We used a machine-learned model to estimate what the named method would give for every value below; these are not calculations or measurements. Some random noise has been added.

The predicted interfacial work of separation for Li2O(110) coated with Pt(001), with an amount of oxygen equivalent to 0.92 ML at the boundary (remark: this method failed a lab check: a work of adhesion's change between two substrates), using ML-estimated r2SCAN+rVV10, is about 1.7 J m⁻².
Based on ML-estimated DFT-r2SCAN, the relaxed interfacial work of separation for a layer of Nb(110) on a substrate of LiF(110) with 6.0 fluorine atoms per square nanometre sandwiched between them (remark: not checked against measurements) is estimated at 0.3 J m⁻².
Modelling a layer of Al(111) on a substrate of B-terminated AlB2(0001) with a sheet density of 8.6e14 zirconium atoms per cm² sandwiched between them (remark: not checked against measurements) with ML-estimated DFT-r2SCAN, one finds that the relaxed adhesion energy (work per area to split the interface, minimized over which surface keeps the impurity) is 3.12 J m⁻².
The relaxed work of separation (impurity left on the energetically preferred surface) for a film of Ce(111) on C54-type TiSi2(111) with 11.9 atoms/nm² of zirconium at the interface (remark: not checked against measurements), according to ML-estimated DFT-r2SCAN, is 2.2 J m⁻².
The ML-estimated r2SCAN+rVV10 number for the relaxed film-substrate work of separation of Pt(111) deposited over 4.8e14 manganese atoms per square centimetre on Li2O(111) (remark: this method failed a lab check: a work of adhesion's change between two substrates) is 2.34 J m⁻².
In ML-estimated DFT-r2SCAN, the relaxed separation work (lower of the values for leaving the impurity on the film or on the substrate) associated with a film of Pt(111) on α-cristobalite-type SiO2(001) with sulfur at a dose of 1.0e15 cm^-2 at the interface (remark: not checked against measurements) is about 0.2 J m⁻².
Within the ML-estimated DFT-r2SCAN approximation, the relaxed work of separation (cost per unit area of detaching the film, with the impurity on the more favourable face) for CuPd(110) on La2SiO5(-101) with an amount of hydrogen equivalent to 3/4 ML trapped beneath the film (remark: not checked against measurements) takes the value about 0.5 J m⁻².
For the relaxed separation work (lower of the values for leaving the impurity on the film or on the substrate) of Ag(001) deposited over an amount of nitrogen equivalent to 1/3 ML on Ti2N(101) (remark: this method has passed no lab check, and failed one on pairs that react), ML-estimated r2SCAN+rVV10 yields 1.99 J m⁻².
